Estimated by a model fitted to DFT

Formula, Functional, Remark, Result
TbAs(100) [Fm-3m]/Cu2SnTe3(010) [Imm2], estimated r²SCAN+rVV10, -, work of interfacial separation 0.57 J/m²
Tl2PtCl6(110) [Fm-3m]/MgBr2(0001) [P-3m1], estimated r²SCAN+rVV10, -, work of interfacial separation 0.15 J/m²
ZnS(0001)A [P6_3mc]/NaYS2(0001) [R-3m], estimated r²SCAN+rVV10, -, work of interfacial separation 0.27 J/m²
Hf2Ge(112) [I4/mcm]/Ti6O(10-10) [P-31c], estimated r²SCAN+rVV10, -, work of interfacial separation 4.28 J/m²
Nb3Au(111) [Pm-3n]/SrH2(001) [Pnma], estimated r²SCAN+rVV10, this method failed a lab check: work of separation, work of interfacial separation 1.83 J/m²
Sc(0001) on Pd-ended PdCoO2(0001) (delafossite structure), estimated r²SCAN+rVV10, "this method has passed no lab check, and failed one on pairs that react", work of separation (WoS) 5.83 J/m²
P6222 NbGe2(10-10) on Pm-3n W(100), estimated r²SCAN+rVV10, -, work of interfacial separation 4.81 J/m²
LaH2(111) [Fm-3m]/Os(0001) [P6_3/mmc], estimated r²SCAN+rVV10, -, work of interfacial separation 2.98 J/m²
YZn(110) [Pm-3m]/YNi2(111) [Fd-3m], estimated r²SCAN+rVV10, -, work of interfacial separation 2.65 J/m²
CdCl2(0001) [R-3m]/SrGeTeO6(0001) [P312], estimated r²SCAN+rVV10, -, work of interfacial separation 0.3 J/m²
TaSi2(10-10) [P6_422]/YPtSb(110) [F-43m], estimated r²SCAN+rVV10, this method failed a lab check: work of separation, work of interfacial separation 2.78 J/m²
Co2MnGa(110) [Fm-3m]/Hf(0001) [P6_3/mmc], estimated r²SCAN+rVV10, -, work of interfacial separation 4.51 J/m²
Pa-3 PdAs2(100) on P6/mmm AlB2(10-12), estimated r²SCAN+rVV10, -, work of interfacial separation 2.08 J/m²
C(0001) (graphite type) with an In(101) overlayer, estimated r²SCAN+rVV10, this method failed its lab check, work of separation (WoS) 0.25 J/m²
Co2Al9(101) [P2_1/c]/Mg(0001) [P6_3/mmc], estimated r²SCAN+rVV10, -, work of interfacial separation 2.04 J/m²
Fd-3m Pd13Te3(111) on P63/mmc SrAgP(0001), estimated r²SCAN+rVV10, this method failed a lab check: work of separation, work of interfacial separation 2.48 J/m²
R-3c Ni3C(01-12) on I4/mcm Ir3Si(101), estimated r²SCAN+rVV10, -, work of interfacial separation 4.44 J/m²
NdMg2(110) [Fd-3m]/CoO(100) [Fm-3m], estimated r²SCAN+rVV10, this method failed a lab check: work of separation, work of interfacial separation 1.66 J/m²
P42/mnm CrO2(110) on I-42d MgSiAs2(101), estimated r²SCAN+rVV10, this method failed a lab check: work of separation, work of interfacial separation 1.47 J/m²
P4/mmm TiAl(001) on P4/nmm BaHBr(001), estimated r²SCAN+rVV10, this method failed a lab check: work of separation, work of interfacial separation 0.68 J/m²
Sn(101) [I4_1/amd]/TiGe2(001) [Fddd], estimated r²SCAN+rVV10, -, work of interfacial separation 1.55 J/m²
TaB2(0001) [P6/mmm]/Na2Se(111) [Fm-3m], estimated r²SCAN+rVV10, this method failed a lab check: work of separation, work of interfacial separation 0.62 J/m²
TmAu(111) [Pm-3m]/KErTe2(0001) [R-3m], estimated r²SCAN+rVV10, this method failed a lab check: work of separation, work of interfacial separation 0.88 J/m²
TiIr3(111) [Pm-3m]/SnO(001) [P4/nmm], estimated r²SCAN+rVV10, this method failed a lab check: work of separation, work of interfacial separation 1.87 J/m²
AuSn(0001) [P6_3/mmc]/Zr5Al3C(0001) [P6_3/mcm], estimated r²SCAN+rVV10, -, work of interfacial separation 3.21 J/m²
TmIn3(100) [Pm-3m]/Cr3Si(110) [Pm-3n], estimated r²SCAN+rVV10, -, work of interfacial separation 3.44 J/m²
SrMg2N2(0001) [P-3m1]/PtO2(100) [Pnnm], estimated r²SCAN+rVV10, -, work of interfacial separation 2.6 J/m²
Zr5Ge3(10-10) [P6_3/mcm]/ZrTe3(001) [P2_1/m], estimated r²SCAN+rVV10, -, work of interfacial separation 2.03 J/m²
Sn(100) [I4_1/amd]/InGaP2(100) [P-4m2] [zincblende (110)], estimated r²SCAN+rVV10, this method failed a lab check: work of separation, work of interfacial separation 0.82 J/m²
Fm-3m PrH2(110) on Fm-3m YH2(111), estimated r²SCAN+rVV10, -, work of interfacial separation 0.92 J/m²
Cr(100) [Im-3m]/Al2O3(100) [C2/m], estimated r²SCAN+rVV10, this method failed a lab check: work of separation, work of interfacial separation 1.28 J/m²
Dy2O2Te(101) [I4/mmm]/Bi2O2S(011) [Pnnm], estimated r²SCAN+rVV10, -, work of interfacial separation 1.4 J/m²